Estimated by a model fitted to DFT

ML-estimated r2SCAN+rVV10 predicts that Bi2O2Se (103) with an Y2BiO2 (103) overlayer (remark: this method failed a lab check: work of separation) has a work of separation of 1.7 J/m².
ML-estimated r2SCAN+rVV10 gives NdN (100) with an InTe (100) overlayer (remark: this method failed a lab check: work of separation) a work of separation of 0.9 J/m².
ML-estimated r2SCAN+rVV10 gives Y2C (0001) with a Mo (111) overlayer a work of separation of 2.7 J/m².
ML-estimated r2SCAN+rVV10 gives P21/c As2Se3(010) on I-42d CdSnAs2(110) a work of separation of 0.4 J/m².
ML-estimated r2SCAN+rVV10 gives Pm-3m Cu3Au(111) on Pm-3m NdZn(111) a work of separation of 2.6 J/m².
ML-estimated r2SCAN+rVV10 gives I4/mcm Mo2B(101) on I4/mmm Rb2CaH4(001) (remark: this method failed a lab check: work of separation) a work of separation of 0.9 J/m².
ML-estimated r2SCAN+rVV10 predicts that CsBr (100) with a GaS (0001) overlayer has a work of separation of 0.2 J/m².
ML-estimated r2SCAN+rVV10 predicts that LuS (100) with a Zr2Se (100) overlayer has a work of separation of 1.3 J/m².
ML-estimated r2SCAN+rVV10 gives NdSF (001) with a WSe2 (0001) overlayer a work of separation of 0.3 J/m².
ML-estimated r2SCAN+rVV10 gives P4/nmm BiOI(001) on I-42m Cu2WS4(001) a work of separation of 0.3 J/m².
ML-estimated r2SCAN+rVV10 predicts that Ga (010) deposited on MnP-structured NiGe (011) (remark: this method has passed no lab check, and failed one on pairs that react) has a work of separation of 2 J/m².
ML-estimated r2SCAN+rVV10 predicts that F-43m BN(110) on P-3m1 Li2CeN2(0001) has a work of separation of 1.1 J/m².